Predictions of a model fitted to DFT for real and hypothetical materials (not calculations)

largely disordered IrTi on amorphous SiO2
functional: ML-r²SCAN
remark: a learned potential made the glass
unrelaxed work of separation: 2.87 J m⁻²